Machine-learning estimates, not calculations

surrogate r2SCAN+rVV10 predicts that PaAs (100) [Fm-3m] on a HfW2 (100) [Fd-3m] substrate has a separation work of 3.14 J/m^2.

surrogate r2SCAN+rVV10 gives TaSi2 (10-10) [P6422] on a WS2 (0001) [P63/mmc] substrate (remark: this method failed a lab check: work of separation) a separation work of 0.86 J/m^2.

surrogate r2SCAN+rVV10 predicts that Ba(110) on NbC(110) (rock salt structure) (remark: this method has passed no lab check, and failed one on pairs that react) has an ideal work of separation (W_sep) of 2.31 J/m^2.

surrogate r2SCAN+rVV10 predicts that Ir (100) [Fm-3m] on a Ti2N (210) [P42/mnm] substrate has a separation work of 5.66 J/m^2.

surrogate r2SCAN+rVV10 gives Ag (111) [Fm-3m] on a ZrW2 (110) [Fd-3m] substrate a separation work of 3.05 J/m^2.

surrogate r2SCAN+rVV10 predicts that TmIn3 (110) [Pm-3m] on a ZrSiS (001) [P4/nmm] substrate has a separation work of 1.08 J/m^2.

surrogate r2SCAN+rVV10 predicts that Ba3SiO5 (110) [I4/mcm] on an AlN (11-20) [P63mc] substrate has a separation work of 2.09 J/m^2.

surrogate r2SCAN+rVV10 predicts that TiN(001) on WSi2(101) (molybdenum disilicide structure) (remark: this method has passed no lab check, and failed one on pairs that react) has an ideal work of separation (W_sep) of 1.82 J/m^2.

surrogate r2SCAN+rVV10 predicts that P-6m2 MoC(10-10) on Fm-3m ZrN(100) has a separation work of 3.16 J/m^2.

surrogate r2SCAN+rVV10 predicts that ZrN (100) [Fm-3m] on a Th3N4 (0001) [R-3m] substrate (remark: this method failed a lab check: work of separation) has a separation work of 1.93 J/m^2.

surrogate r2SCAN+rVV10 gives MoO2 (010) [P21/c] on a Ba3MgNb2O9 (0001) [P-3m1] substrate (remark: this method failed a lab check: work of separation) a separation work of 1.2 J/m^2.

surrogate r2SCAN+rVV10 gives NbAs (001) [I41md] on a RhSi (100) [P213] substrate a separation work of 4.65 J/m^2.

surrogate r2SCAN+rVV10 gives Ni2Si (001) [Pnma] on a Li (110) [Im-3m] substrate a separation work of 2.68 J/m^2.

surrogate r2SCAN+rVV10 predicts that Cr2AlC (10-10) [P63/mmc] on an AgInS2 (101) [I-42d] substrate (remark: this method failed a lab check: work of separation) has a separation work of 1.4 J/m^2.

surrogate r2SCAN+rVV10 predicts that Pm-3m LuMg(100) on Fm-3m LiCl(100) (remark: this method failed a lab check: work of separation) has a separation work of 0.87 J/m^2.

surrogate r2SCAN+rVV10 predicts that Os (0001) [P63/mmc] on a SrAl4O7 (100) [C2/c] substrate (remark: this method failed a lab check: work of separation) has a separation work of 1.06 J/m^2.